# Estimates from a network trained on simulations for real and hypothetical materials (not first-principles results)

formula & space group & method & bulk resistivity at room temperature [μΩ-cm] \\
\hline
Au2Rh & I4/mmm & ML-r2SCAN & 9 \\
Ta2V2CrSi & Cmcm & ML-PBEsol & 48 \\
La3B2Si4 & Immm & ML-r2SCAN & 50 \\
Y2NiAg & P4/mmm & ML-r2SCAN & 18 \\
Gd8CoNi7 & Pnma & ML-r2SCAN & 63 \\
PmMgGa & I4/mmm & ML-r2SCAN & 48 \\
V2CrRu & P4/mmm & ML-r2SCAN & 12 \\
Eu3PdPt2 & Pm-3m & ML-PBEsol & 14 \\
LaAl3Si2 & P-1 & ML-PBEsol+SOC & 29 \\
Rh3Mn & Pm-3m & ML-PBEsol & 22 \\
TiNbP & Pnma & ML-r2SCAN & 39 \\
IrGe2 & Fm-3m & ML-r2SCAN & 30 \\
SrNiGe2 & Cmcm & ML-r2SCAN & 27 \\
YPt2Ge2 & I4/mmm & ML-r2SCAN & 34 \\
Ti3NiIn2N & Fd-3m & ML-PBEsol & 110 \\
Ni3Co8 & C2/m & ML-r2SCAN & 2.9 \\
Ho3Sn2Te & Immm & ML-r2SCAN & 29 \\
Zr2Cl & P42/mnm & ML-r2SCAN & 77 \\
HfSc2Ga15Ni3 & I4mm & ML-r2SCAN & 27 \\
CaAl5 & P6/mmm & ML-r2SCAN & 12 \\
LaBe2C2 & P4/mbm & ML-PBEsol & 28 \\
Ga2TiN3 & R3m & ML-PBEsol+SOC & 42 \\
BaGdSb & P4/nmm & ML-r2SCAN & 91 \\
Mg7Pd & R-3m & ML-r2SCAN & 8 \\
U6Pa3Al2Ge & Cm & ML-PBEsol+SOC & 126 \\
YTaInIr9 & Amm2 & ML-PBEsol+SOC & 49 \\
Be3Ni4Sb3Pt3 & P4mm & ML-PBEsol+SOC & 22 \\
Ba24ZnInPd10 & Cm & ML-r2SCAN & 128 \\
NiPtSi4 & P4/mmm & ML-r2SCAN & 14 \\
Zr2CuAl5 & P4/mmm & ML-r2SCAN & 10 \\
MnIr & P4/mmm & ML-PBEsol & 10 \\
Ba8Ni2Rh & Pm & ML-r2SCAN & 112 \\